Ag2InAlO4 (Pbcm), neutral O vacancy, O-rich / ML-r²SCAN / E$_f$ 3.79 eV
BaHf$_6$Nb$_4$C$_6$F$_4$ (P$\bar{4}$) / ML-r²SCAN / ΔH$_f$ -1.51 eV per atom